Crystal & Symmetry & Case & Theory & Remark & Result \\
\hline
Al3 Ga4 Pd24 Ti1 & C2 & - & ML-DFT (r2SCAN) & - & E_form -0.56 eV atom⁻¹ \\
F4 I2 K2 Nb1 & I4/mmm & - & ML-r²SCAN+rVV10 & without LO-TO splitting & ω_max(Γ) 557 cm⁻¹ \\
Ag2 Hg1 Po1 S4 & Cm & T/K = 300 & ML-r²SCAN+rVV10 & - & lattice thermal conductivity without isotope scattering 0.39 W m⁻¹ K⁻¹ \\
crystalline W3HfN4 on amorphous Al2O3 with 4.5 O/nm² between them & - & - & ML-DFT (r2SCAN) & a learned potential made the glass; this method failed a lab check & eWF 4.90 eV \\